P6<sub>3</sub>/mmc Hf(0001)/I4/mcm Ta<sub>2</sub>B(001) stack by ML-r²SCAN+rVV10 → Φ(Hf) − Φ(Ta<sub>2</sub>B) -0.68 eV
Cmcm YSi(001) on P4/mmm MnGa(001) by ML-r²SCAN+rVV10 → Φ(YSi) − Φ(MnGa) -0.86 eV
Fm-3m VH2(111) on Cmcm ZrSi2(010) by ML-r²SCAN+rVV10 → Φ(VH<sub>2</sub>) − Φ(ZrSi<sub>2</sub>) 0.54 eV
Pm-3m LaB6(111) on I41/amd MoB(001) by ML-r²SCAN+rVV10 → Φ(LaB<sub>6</sub>) − Φ(MoB) -0.77 eV
P-3m1 TiTe<sub>2</sub>(0001)/P6<sub>3</sub>/mmc Co(0001) stack by ML-r²SCAN+rVV10 → Φ(TiTe<sub>2</sub>) − Φ(Co) -0.03 eV
Fm-3m YSe(100)/Cmcm HfTe<sub>5</sub>(010) stack by ML-r²SCAN+rVV10 → Φ(YSe) − Φ(HfTe<sub>5</sub>) -1.88 eV
Fm-3m ScSe(100)/Im-3m V(110) stack by ML-r²SCAN+rVV10 → Φ(ScSe) − Φ(V) -1.86 eV
Fm-3m Pd(111)/Pnnm Zr<sub>2</sub>Se(010) stack by ML-r²SCAN+rVV10 → Φ(Pd) − Φ(Zr<sub>2</sub>Se) 1.65 eV